Neural-network predictions for known or invented materials (not first-principles results)

Calculations on triclinic Ba₃Bi₂RuO₉ (P-1, no. 2) with ML-r2SCAN shifted to the HSE06 gap yield a zero-frequency electronic birefringence Δn(0) of 0.185.
Calculations on orthorhombic CdCrO₄ (Cmcm, no. 63) with ML-r2SCAN+U and HSE06 yield a sum of IR intensities of 3844 km/mol.
Calculations on orthorhombic KZnPuTe₃ (Cmcm, no. 63) with ML-r2SCAN + SOC yield a r2SCAN Eg w/ SOC of 0.46 eV.
Calculations on cubic Ti₂CrMo (Fm-3m, no. 225) with ML-DFT (r2SCAN) yield a real part ε1 of the complex permittivity for 633 nm light of 1.9.
Calculations on monoclinic NaCrP₂SeS₆ (C2, no. 5) with ML-r2SCAN+rVV10 shifted to the HSE06 gap yield an ideal solar cell efficiency for a 0.5 μm thick absorber with direct absorption only of 4.0 %.
With ML-DFT (r2SCAN), we obtain for a neutral O vacancy in Y3Al5O12 (Ia-3d) (O-rich) a Δμ_tot of 0.00 Bohr magnetons.
With ML-DFT (PBEsol), we obtain for rhombohedral Y₆MoI₁₂ (R-3, no. 148) a net magnetic moment μ of 0.001 Bohr magnetons per atom.
With ML-r2SCAN+rVV10, we obtain for P63/mmc Pm(0001) on R-3m Bi2Se3(0001) an interfacial dipole energy of -1.71 eV.
With ML-DFT (r2SCAN), we obtain for orthorhombic MnFeScO₄ (Imma, no. 74) a net magnetic moment μ of 0.003 Bohr magnetons per atom.
With ML-DFT (r2SCAN), we obtain for Mg2(TeO3)I2 (Pnma) an average LO phonon energy of 39.0 meV.
Calculations on amorphous Al59Ta17Ge15La9 oxide with ML-r2SCAN with HSE06's shift (remark: a learned potential made the glass; this method failed a lab check) yield a refractive index n at λ = 633 nm of 1.817.
Calculations on CaCo3Si8BPtRh3 (P4/mmm) with ML-DFT (r2SCAN) yield a reflection dip wavelength λ_dip of 587 nm.